Fm-3m Al(111) on R-3m RbTmO2(10-14), fit 3
functional: ML-r2SCAN+rVV10 with HSE06 band edges
remark: this method failed a lab check; 4f levels left out
Schottky barrier height for electrons: 1.4 eV

Pt (111)/TeO3 (10-11)
functional: ML-r2SCAN+rVV10 with HSE06 band edges
remark: this method failed a lab check
Schottky barrier height for electrons: 0.2 eV

Hf2Ge (101)/Cu2HgSiS4 (010)
functional: ML-r2SCAN+rVV10 with HSE06 band edges
remark: this method failed a lab check
Schottky barrier height for electrons: 0.7 eV

MoSi2 (001)/Mg3Nb6O11 (11-20)
functional: ML-r2SCAN+rVV10 with HSE06 band edges
remark: this method failed a lab check
Schottky barrier height for electrons: 0.6 eV

Cu3Au (110)/B (01-12), fit 4
functional: ML-r2SCAN+rVV10 with HSE06 band edges
remark: this method failed a lab check
Schottky barrier height for electrons: 1.5 eV

Ni3Se2 (01-12)/AlGaN2 (010) [wurtzite (10-10)]
functional: ML-r2SCAN+rVV10 with HSE06 band edges
remark: this method failed a lab check
Schottky barrier height for electrons: 2.2 eV

P63/mmc Cr2AlC(0001) on C2/m MgWO4(110)
functional: ML-r2SCAN+rVV10 with HSE06 band edges
remark: this method failed a lab check
Schottky barrier height for electrons: 1.2 eV

C2/c Pd5B2(201) on P63/mmc MoS2(0001)
functional: ML-r2SCAN+rVV10 with HSE06 band edges
remark: this method failed a lab check
Schottky barrier height for electrons: 0.6 eV

C2/m TaTe2(20-1) on P-43m Cu3TaTe4(100)
functional: ML-r2SCAN+rVV10 with HSE06 band edges
remark: this method failed a lab check
Schottky barrier height for electrons: 1.3 eV

Pt (100)/GaF3 (01-12)
functional: ML-r2SCAN+rVV10 with HSE06 band edges
remark: this method failed a lab check
Schottky barrier height for electrons: 1.0 eV

TmTl (110)/tetragonal La2O2Se (103)
functional: ML-r2SCAN+rVV10 with HSE06 band edges
remark: this method failed a lab check; 4f levels left out
Schottky barrier height for electrons: 0.9 eV

Pm-3m LiTl(110) on Fd-3m Ge(110)
functional: ML-r2SCAN+rVV10 with HSE06 band edges
remark: this method failed a lab check
Schottky barrier height for electrons: 0.7 eV

TaN (10-11) [P-6m2]/SiGe (110)
functional: ML-r2SCAN+rVV10 with HSE06 band edges
remark: this method failed a lab check
Schottky barrier height for electrons: 0.8 eV

Pd (100)/FeP2 (101)
functional: ML-r2SCAN+rVV10 with HSE06 band edges
remark: this method failed a lab check
Schottky barrier height for electrons: 0.8 eV

I4/mmm Pt2Si(100) on Pnnm RuSb2(101)
functional: ML-r2SCAN+rVV10 with HSE06 band edges
remark: this method failed a lab check
Schottky barrier height for electrons: 0.3 eV

Ni (100)/InGaO3 (0001)
functional: ML-r2SCAN+rVV10 with HSE06 band edges
remark: this method failed a lab check
Schottky barrier height for electrons: 0.2 eV

Fm-3m Pt(100) on Pa-3 FeS2(100)
functional: ML-r2SCAN+rVV10 with HSE06 band edges
remark: this method failed a lab check
Schottky barrier height for electrons: 0.6 eV

NdMg2 (111)/CaMg2N2 (0001)
functional: ML-r2SCAN+rVV10 with HSE06 band edges
remark: this method failed a lab check; 4f levels left out
Schottky barrier height for electrons: 1.5 eV

I4/mcm Mo2B(101) on R-3m RbLaS2(10-14)
functional: ML-r2SCAN+rVV10 with HSE06 band edges
remark: this method failed a lab check
Schottky barrier height for electrons: 0.7 eV

Fm-3m TiN(100) on Pna21 ZnSiN2(010)
functional: ML-r2SCAN+rVV10 with HSE06 band edges
remark: this method failed a lab check
Schottky barrier height for electrons: 2.2 eV

TiRu (110)/InP (111)B
functional: ML-r2SCAN+rVV10 with HSE06 band edges
remark: this method failed a lab check
Schottky barrier height for electrons: 0.4 eV

PdAs2 (100)/MgGeP2 (110)
functional: ML-r2SCAN+rVV10 with HSE06 band edges
remark: this method failed a lab check
Schottky barrier height for electrons: 1.1 eV

P-3m1 Sb2Te(0001) on P63/mmc LaSeF(10-12)
functional: ML-r2SCAN+rVV10 with HSE06 band edges
remark: this method failed a lab check
Schottky barrier height for electrons: 1.1 eV

Ni3P (110)/Cu2ZnGeS4 (001)
functional: ML-r2SCAN+rVV10 with HSE06 band edges
remark: this method failed a lab check
Schottky barrier height for electrons: 0.7 eV

Fddd TiSi2(111) on F-43m AlP(110)
functional: ML-r2SCAN+rVV10 with HSE06 band edges
remark: this method failed a lab check
Schottky barrier height for electrons: 0.6 eV

VIr3 (100)/Zn2SnS4 (001) [Imma] [spinel (100)]
functional: ML-r2SCAN+rVV10 with HSE06 band edges
remark: this method failed a lab check
Schottky barrier height for electrons: 0.1 eV

LuIr2 (110)/Zr3GeO8 (001)
functional: ML-r2SCAN+rVV10 with HSE06 band edges
remark: this method failed a lab check
Schottky barrier height for electrons: 1.7 eV

Ru5Si3 (100)/Mg2PN3 (100)
functional: ML-r2SCAN+rVV10 with HSE06 band edges
remark: this method failed a lab check
Schottky barrier height for electrons: 3.2 eV

Pt (100)/Cd2GeAs4 (001)
functional: ML-r2SCAN+rVV10 with HSE06 band edges
remark: this method failed a lab check
Schottky barrier height for electrons: 0.6 eV

Ir (111)/SnWO4 (010)
functional: ML-r2SCAN+rVV10 with HSE06 band edges
remark: this method failed a lab check
Schottky barrier height for electrons: 0.4 eV

Zr9S2 (001)/RbCl (100)
functional: ML-r2SCAN+rVV10 with HSE06 band edges
remark: this method failed a lab check
Schottky barrier height for electrons: 0.9 eV

ErSb (100)/BeS (110)
functional: ML-r2SCAN+rVV10 with HSE06 band edges
remark: this method failed a lab check; 4f levels left out
Schottky barrier height for electrons: 1.2 eV